Estimated by a model fitted to DFT

surrogate HSE06 gives diffusion of interstitial Mn in wurtzite GaN (neutral charge state) a migration barrier of 0.92 eV.
estimated HSE06 predicts that diffusion of O-site As via O vacancies in θ-Al2O3 (1- charge state) has a migration barrier of 4.23 eV.
ML-r2SCAN predicts that diffusion of interstitial He in fluorite-type CoSi2 has a migration barrier of 0.33 eV.
surrogate HSE06 gives N_{O}-Fe_{Ge} in argutite (GeO2) a binding energy ((Fe_{Ge}-N_{O})′ from Fe_{Ge}′ + N_{O}^×, > 0 is attractive) of 0.12 eV.
ML-estimated HSE06 gives Cd on Hf's site next to Sc on Hf's site in HfZrO4 (space group Pc) (an ordered alloy) a binding energy ((Cd_{Hf}-Sc_{Hf})^• from Cd_{Hf}^• + Sc_{Hf}^×, > 0 is attractive) of 0.75 eV.
ML-HSE06 predicts that Al on Si's site next to interstitial O in 3C-SiC (space group F-43m) (remark: shallow levels aren't counted) has a donor level (+/0) above Ev of 0.27 eV.
ML-estimated HSE06 gives Ba on Al's site next to Y on Al's site in wurtzite AlN (space group P63mc) a binding energy (neutral pair from neutral constituents, > 0 is attractive) of 0.15 eV.
surrogate HSE06 predicts that Li_{i}-P_{Si} in c-Si has a binding energy ((P_{Si}-Li_{i})^•• from P_{Si}^• + Li_{i}^•, > 0 is attractive) of -0.55 eV.
ML-predicted HSE06 gives Si on O's site next to interstitial Na in monoclinic HfO2 (space group P21/c) (remark: shallow levels aren't counted) a transition level (5+/3+) above Ev of 2.47 eV.
ML-estimated HSE06 gives Co_{i}-Mo_{Ga} in monoclinic Ga2O3 a binding energy ((Mo_{Ga}-Co_{i})^• from Mo_{Ga}^× + Co_{i}^•, > 0 is attractive) of 0.12 eV.
ML-estimated HSE06 predicts that N_{i}-V_{O} in α-quartz SiO2 (space group P3_221, no. 154) (remark: shallow levels aren't counted) has an acceptor ionization energy (0/−) of 5.5 eV.
estimated HSE06 predicts that Zn_{Zr}-In_{Zr} in monoclinic ZrO2 (space group P2_1/c, no. 14) has a binding energy ((In_{Zr}-Zn_{Zr})′′′ from In_{Zr}′ + Zn_{Zr}′′, > 0 is attractive) of -0.22 eV.
surrogate r2SCAN gives Se migration by the vacancy mechanism in ZrSiO4 (space group I41/amd) (zircon-type, on O's site, paired with a vacancy of O, charge 0) a migration barrier of 4.12 eV.
ML-estimated HSE06 predicts that V_{O}-Ta_{Zn} in wurtzite ZnO has a binding energy (neutral pair from neutral constituents, > 0 is attractive) of 0.17 eV.
estimated HSE06 gives Re_{B}-C_{N} in c-BN a binding energy (Fermi level in the middle of the gap, > 0 is attractive) of 2.18 eV.
surrogate HSE06 predicts that Mn_{i}-Ti_{Si} in beta-Si3N4 (remark: shallow levels aren't counted) has a triple donor level (3+/2+) above Ev of 0.21 eV.
ML-predicted r2SCAN predicts that diffusion of interstitial F in bulk 2H-MoS2 (1+ charge state) has a migration barrier of 1.2 eV.
surrogate HSE06 predicts that C_{i}-Sn_{In} in zinc-blende InP (remark: shallow levels aren't counted) has a triple donor level (3+/2+) above Ev of 0.12 eV.
surrogate HSE06 gives diffusion of interstitial As in zinc-blende ZnSe (1+ charge state) a migration barrier of 0.63 eV.
ML-HSE06 predicts that Cu_{Hf}-Ba_{Hf} in HfSiO4 (space group I4_1/amd, no. 141) (remark: shallow levels aren't counted) has an acceptor ionization energy (0/−) of 0.87 eV.
surrogate HSE06 gives V_{Te}-Mn_{Zn} in sphalerite ZnTe a binding energy ((Mn_{Zn}-V_{Te})^× from Mn_{Zn}^× + V_{Te}^×, > 0 is attractive) of 0.58 eV.
ML-estimated HSE06 predicts that Na_{i}-Sc_{La} in rhombohedral LaAlO3 (space group R-3c, no. 167) has a binding energy ((Sc_{La}-Na_{i})^• from Sc_{La}^× + Na_{i}^•, > 0 is attractive) of 0.34 eV.
estimated r2SCAN gives Cr migration by the interstitial mechanism in Ge (space group Fd-3m) (diamond-cubic, charge +3) a migration barrier of 0.96 eV.
surrogate HSE06 predicts that Mg_{La}-Mg_{La} in hexagonal La2O3 has a binding energy (neutral pair from neutral constituents, > 0 is attractive) of 0.7 eV.
surrogate r2SCAN gives diffusion of interstitial Se in bixbyite Y2O3 (6+ charge state) a migration barrier of 2.63 eV.
estimated HSE06 gives N on O's site next to Si on Ti's site in anatase TiO2 (space group I41/amd) a binding energy ((N_{O}-Si_{Ti})^••••• from N_{O}^••••• + Si_{Ti}^×, > 0 is attractive) of 1.2 eV.
ML-r2SCAN predicts that Mn migration by the interstitial mechanism in InGaZnO4 (space group P2/m) (ordered crystalline, charge +1) has a migration barrier of 0.56 eV.
ML-HSE06 predicts that C on O's site next to interstitial vanadium (V, which isn't a vacancy) in Si2N2O (space group Cmc21) (remark: shallow levels aren't counted) has a donor ionization energy (+/0) of 3.25 eV.